Formula  Space group  System  Theory  Remark  IP [eV]
MgFe2O4  P4122  (110) surface  ML-r²SCAN  -  5.13
bismuth copper selenide BiCuSe2  Pnma, orthorhombic  (001)-oriented surface  ML-r2SCAN+rVV10  -  5.30
sodium tantalum oxide NaTaO3  R-3c, rhombohedral  (01-18)-oriented surface  ML-r²SCAN  -  6.55
Nd3S2Cl5(010) slab  Pnma, orthorhombic  -  ML-r2SCAN+rVV10  4f levels left out  6.97
NiTeO4(111) slab  P2/c, monoclinic  -  ML-r2SCAN+U  -  7.21
Tb2O7Se2(100) slab  P42/ncm, tetragonal  -  ML-r²SCAN  4f levels left out  6.94
lutetium oxide Lu2O3  P-421m, tetragonal  (001)-oriented surface  ML-r²SCAN  -  6.09
scandium rhodium sulfide ScRhS3  Pnma, orthorhombic  (100)-oriented surface  ML-r²SCAN  -  5.77
NiH40C30N7(110) slab  Pbcn, orthorhombic  -  ML-r²SCAN  -  4.64
ordered Sr0.75Ca0.25GeO3(-111) slab  P1, triclinic  -  ML-r²SCAN  -  6.26
sodium tin hydride Na2SnH6  P-3m1, trigonal  (0001)-oriented surface  ML-r²SCAN  -  4.44
lithium gallium niobium nitride LiGaNbN3  P21, monoclinic  (001)-oriented surface  ML-r²SCAN  -  5.66
SiO2(110) slab  Pbcn, orthorhombic  -  ML-r²SCAN  -  8.06
Sr2LaGa11O20  Cm  (110) surface  ML-r2SCAN+rVV10  -  6.09
rubidium actinium gold sulfide Rb3Ac2AuS4  R-3m, rhombohedral  (0001)-oriented surface  ML-r²SCAN  -  2.76
NbCr2Ni4O13  P-1  (010) surface  ML-r²SCAN  -  6.67
bismuth sulfide BiS2  C2/m, monoclinic  (20-1)-oriented surface  ML-r2SCAN+rVV10  -  5.24
lithium manganese aluminum oxide LiMnAlO4  Imma, orthorhombic  (001)-oriented surface  ML-r2SCAN+U  -  6.47
rubidium tantalum sulfide RbTaS2  P63/mmc, hexagonal  (10-12)-oriented surface  ML-r2SCAN+rVV10  -  2.68
praseodymium titanium oxide Pr2Ti3O9  C2, monoclinic  (20-1)-oriented surface  ML-r²SCAN  4f levels left out  6.59
AuCuI2  I-42d  (102) surface  ML-r2SCAN+rVV10  -  5.17
Al4Si4C7(0001) slab  R-3m, rhombohedral  -  ML-r²SCAN  -  3.67
Zn2SiS4(010) slab  Pbca, orthorhombic  -  ML-r²SCAN  -  6.55
barium bismuth niobium oxide Ba2BiNbO6  R-3, rhombohedral  (01-15)-oriented surface  ML-r²SCAN  -  5.39